{"compound": "GeSbTeSe glass (atomic ratio Ge:Sb:Te:Se = 17:17:27:39)", "method": "ML-r2SCAN+D3", "remark": "a learned potential made the glass", "formation energy [eV/atom]": -0.1}
{"compound": "GeSiSbSe glass (atomic ratio Ge:Si:Sb:Se = 15:6:16:63)", "method": "ML-r2SCAN+D3", "remark": "a learned potential made the glass", "formation energy [eV/atom]": -0.2}
{"compound": "melt-quenched amorphous Y₀.₄₉Si₀.₂₈Sr₀.₂₃OxNy (N/(N+O) = 0.35)", "method": "ML-DFT (r2SCAN)", "remark": "a learned potential made the glass", "formation energy [eV/atom]": -2.7}
{"compound": "Ga3Se7 glass", "method": "ML-r2SCAN+D3", "remark": "a learned potential made the glass", "formation energy [eV/atom]": -0.4}
{"compound": "Si23.2Al13.1Sr2.3O47.2N14.1 glass", "method": "ML-DFT (r2SCAN)", "remark": "a learned potential made the glass", "formation energy [eV/atom]": -2.5}
{"compound": "Si19Sc18.2O57.8N5 glass", "method": "ML-DFT (r2SCAN)", "remark": "a learned potential made the glass", "formation energy [eV/atom]": -3.1}
{"compound": "Si22.3La14.6Mg3.6O38N21.4 glass", "method": "ML-DFT (r2SCAN)", "remark": "a learned potential made the glass", "formation energy [eV/atom]": -2.5}
{"compound": "SiAsS glass (atomic ratio Si:As:S = 17:12:71)", "method": "ML-r2SCAN+D3", "remark": "a learned potential made the glass", "formation energy [eV/atom]": -0.3}
{"compound": "Si27.3Ti6O66.7 glass", "method": "ML-DFT (r2SCAN)", "remark": "a learned potential made the glass", "formation energy [eV/atom]": -2.9}
{"compound": "amorphous Sb26As11Te46Se17", "method": "ML-r2SCAN+D3", "remark": "a learned potential made the glass", "formation energy [eV/atom]": 0.0}
{"compound": "amorphous Si57Sr34Ti9 oxynitride with 7% N", "method": "ML-DFT (r2SCAN)", "remark": "a learned potential made the glass", "formation energy [eV/atom]": -3.0}
{"compound": "amorphous Al76Y24 oxynitride with 5% N", "method": "ML-DFT (r2SCAN)", "remark": "a learned potential made the glass", "formation energy [eV/atom]": -3.2}
{"compound": "GePTeS glass (atomic ratio Ge:P:Te:S = 20:49:23:8)", "method": "ML-r2SCAN+D3", "remark": "a learned potential made the glass", "formation energy [eV/atom]": 0.0}
{"compound": "amorphous Sb76Al16Sr8 oxynitride with 36% N", "method": "ML-DFT (r2SCAN)", "remark": "a learned potential made the glass", "formation energy [eV/atom]": -1.4}
{"compound": "Si19.4La12Ti3.9O64.7 glass", "method": "ML-DFT (r2SCAN)", "remark": "a learned potential made the glass", "formation energy [eV/atom]": -3.2}
{"compound": "SiAsSbSe glass (atomic ratio Si:As:Sb:Se = 13:20:27:40)", "method": "ML-r2SCAN+D3", "remark": "a learned potential made the glass", "formation energy [eV/atom]": -0.1}
{"compound": "Si27.9Y4.4Ti1.7O65.9 glass", "method": "ML-DFT (r2SCAN)", "remark": "a learned potential made the glass", "formation energy [eV/atom]": -3.0}
{"compound": "amorphous Si76Al14Ta10 oxide", "method": "ML-DFT (r2SCAN)", "remark": "a learned potential made the glass", "formation energy [eV/atom]": -2.9}
{"compound": "amorphous Ta62Sb38 oxynitride with 11% N", "method": "ML-DFT (r2SCAN)", "remark": "a learned potential made the glass", "formation energy [eV/atom]": -2.3}
{"compound": "Si34.4Ti1.4O49.4N14.8 glass", "method": "ML-DFT (r2SCAN)", "remark": "a learned potential made the glass", "formation energy [eV/atom]": -2.4}
{"compound": "Si22.9Sr16.1Y3.4O38.6N19 glass", "method": "ML-DFT (r2SCAN)", "remark": "a learned potential made the glass", "formation energy [eV/atom]": -2.5}
{"compound": "Ge30.8Sr3.8O65.4 glass", "method": "ML-DFT (r2SCAN)", "remark": "a learned potential made the glass", "formation energy [eV/atom]": -2.2}
{"compound": "Al15.6La12.5Y6.2Si4.7O60.9 glass", "method": "ML-DFT (r2SCAN)", "remark": "a learned potential made the glass", "formation energy [eV/atom]": -3.4}
{"compound": "amorphous Si27Ga21As52", "method": "ML-r2SCAN+D3", "remark": "a learned potential made the glass", "formation energy [eV/atom]": -0.4}